Surrogate-model predictions

Calculations on tetragonal CuAu (101) on top of hexagonal Be (10-10) with ML-estimated r2SCAN+rVV10 yield a W_sep of 3.17 J/m^2. Calculations on cubic HoTl (110) on top of HfO2 (010) (Pbca) with ML-estimated r2SCAN+rVV10 (remark: this method failed a lab check: work of separation) yield a W_sep of 1.97 J/m^2. Calculations on pyrochlore Bi2Ir2O7 (110) on top of D03 Fe3Al (110) with ML-estimated r2SCAN+rVV10 yield a W_sep of 3.65 J/m^2. Calculations on rhombohedral Bi2GeTe4 (0001) on top of zinc-blende ZnTe (111)B with ML-estimated r2SCAN+rVV10 yield a W_sep of 0.32 J/m^2. With ML-estimated r2SCAN+rVV10, we obtain for tetragonal W5Si3 (110) on top of WC-type MoP (10-10) a W_sep of 3.38 J/m^2. Calculations on C2/c Pd5B2(201) on I41/amd WB(001) with ML-estimated r2SCAN+rVV10 yield a W_sep of 3.56 J/m^2. Calculations on tetragonal ZrSiSe (001) on top of cubic Mg3NF3 (100) with ML-estimated r2SCAN+rVV10 (remark: this method failed a lab check: work of separation) yield a W_sep of 0.43 J/m^2. Calculations on zircon-type CaCrO4 (101) on top of orthorhombic SnS (100) with ML-estimated r2SCAN+rVV10 yield a W_sep of 0.41 J/m^2. Calculations on hexagonal Tc (0001) on top of orthorhombic Ca2Si (100) with ML-estimated r2SCAN+rVV10 (remark: this method failed a lab check: work of separation) yield a W_sep of 2.06 J/m^2. Calculations on P4/mbm Nb3B2(100) on Pn-3m Cu2O(110) with ML-estimated r2SCAN+rVV10 (remark: this method failed a lab check: work of separation) yield a W_sep of 3.68 J/m^2. With ML-estimated r2SCAN+rVV10, we obtain for I-43d Y2C3(100) on C2/m Al2O3(100) (remark: this method failed a lab check: work of separation) a W_sep of 1.03 J/m^2. With ML-estimated r2SCAN+rVV10, we obtain for hexagonal Co (10-11) on top of orthorhombic ZrPtGe (001) a W_sep of 3.51 J/m^2.